Q: What does ML-r²SCAN + spin-orbit coupling give for C28H34N4 [P-1, triclinic]?
A: The r2SCAN+SOC band gap is 2.79 eV.

Task: estimate the ML-r²SCAN + spin-orbit coupling result for C12H10Sc2F4O10 [P21/m].
Answer: r2SCAN+SOC band gap 3.93 eV

Task: estimate the ML-r²SCAN + spin-orbit coupling result for K2NaAcCl6 [P2_1/c, monoclinic].
Answer: r2SCAN+SOC band gap 6.10 eV

Q: What does ML-r²SCAN + spin-orbit coupling give for Sr4SbAsO [I4mm]?
A: The r2SCAN+SOC band gap is 1.35 eV.

Q: What does ML-r²SCAN + spin-orbit coupling give for RbScGeSe3 [P2_1/m, monoclinic]?
A: The r2SCAN+SOC band gap is 1.14 eV.

Q: What does ML-r²SCAN + spin-orbit coupling give for C13H15AuO7 [P1, triclinic]?
A: The r2SCAN+SOC band gap is 2.94 eV.

Task: estimate the ML-r²SCAN + spin-orbit coupling result for SrCaVAsO7 [P-3m1].
Answer: r2SCAN+SOC band gap 1.99 eV

Q: What does ML-r²SCAN + spin-orbit coupling give for Ac(OH)2Br [P2_1/m, monoclinic]?
A: The r2SCAN+SOC band gap is 4.89 eV.

Q: What does ML-r²SCAN + spin-orbit coupling give for N18H10I6 [P-1]?
A: The r2SCAN+SOC band gap is 1.29 eV.

Task: estimate the ML-r²SCAN + spin-orbit coupling result for SrCaO2 [Pnma, orthorhombic].
Answer: r2SCAN+SOC band gap 3.75 eV

Q: What does ML-r²SCAN + spin-orbit coupling give for C12F9ClN2O4Zn [Cc, monoclinic]?
A: The r2SCAN+SOC band gap is 2.62 eV.

Q: What does ML-r²SCAN + spin-orbit coupling give for NiGeSe3 [C2/m]?
A: The r2SCAN+SOC band gap is 0.77 eV.

Task: estimate the ML-r²SCAN + spin-orbit coupling result for BaSrAc4Te4Se4 [P2/m, monoclinic].
Answer: r2SCAN+SOC band gap 1.59 eV

Task: estimate the ML-r²SCAN + spin-orbit coupling result for C5H5AuCuN3O2 [P2_1/c, monoclinic].
Answer: r2SCAN+SOC band gap 1.12 eV

Task: estimate the ML-r²SCAN + spin-orbit coupling result for BiICl2 [Cm].
Answer: r2SCAN+SOC band gap 1.78 eV

Q: What does ML-r²SCAN + spin-orbit coupling give for TeN2 [Fm-3m]?
A: The r2SCAN+SOC band gap is 0.86 eV.

Q: What does ML-r²SCAN + spin-orbit coupling give for CoTaNbO6 [P4_2nm, tetragonal]?
A: The r2SCAN+SOC band gap is 1.81 eV.

Task: estimate the ML-r²SCAN + spin-orbit coupling result for Li3VSe4 [Pmn2_1, orthorhombic].
Answer: r2SCAN+SOC band gap 1.50 eV

Task: estimate the ML-r²SCAN + spin-orbit coupling result for Pb2TiTeO6 [C2/m, monoclinic].
Answer: r2SCAN+SOC band gap 2.33 eV

Task: estimate the ML-r²SCAN + spin-orbit coupling result for Pb4Lu2O7 [P21].
Answer: r2SCAN+SOC band gap 2.35 eV

Q: What does ML-r²SCAN + spin-orbit coupling give for Sr2Hf3Nb5P9O43 [P3m1]?
A: The r2SCAN+SOC band gap is 3.30 eV.

Task: estimate the ML-r²SCAN + spin-orbit coupling result for SrMo7O22 [Ima2, orthorhombic].
Answer: r2SCAN+SOC band gap 1.97 eV

Task: estimate the ML-r²SCAN + spin-orbit coupling result for Ge12H10Zn2S4O10 [P2_1/m, monoclinic].
Answer: r2SCAN+SOC band gap 2.59 eV

Task: estimate the ML-r²SCAN + spin-orbit coupling result for C13H10NO2P [C2].
Answer: r2SCAN+SOC band gap 3.72 eV